Machine-learning estimates, not calculations

ML-HSE gives an In–P defect pair (In(Hf)–P(O)) in ferroelectric orthorhombic hafnium dioxide (remark: shallow levels aren't counted) a (+2/0) charge transition level below the CBM of 3.4 eV.